Neural-network predictions (not simulated directly).

Calculations on the a-SiO₂/crystalline Zr₃NbC₄ interface with ML-DFT (r2SCAN) (remark: a learned potential made the glass) yield an unrelaxed interfacial separation energy per unit area of 1.0 J/m2. Calculations on Co₂O₈Si₂Zn [C2/m] with ML-r2SCAN+U and HSE06 yield an ε_s of 8.